Output of a DFT surrogate for real and hypothetical materials (not simulated directly).

ML-HSE06+SOC predicts that HgₓZn₁₋ₓSe (x = 0.375)/InAs₁₋ₓSbₓ (x = 0.0625) on GaSb(001) (remark: this method failed a lab check) has a CBO (InAs₀.₉₃₇₅Sb₀.₀₆₂₅ relative to Hg₀.₃₇₅Zn₀.₆₂₅Se) of -0.15 eV.

ML-HSE06+SOC gives Ge/Si₁₋ₓGeₓ (x = 0.53125) on Si₀.₆₈₇₅Ge₀.₃₁₂₅(001) (remark: this method failed a lab check) a CBO (Si₀.₄₆₈₇₅Ge₀.₅₃₁₂₅ relative to Ge) of -0.19 eV.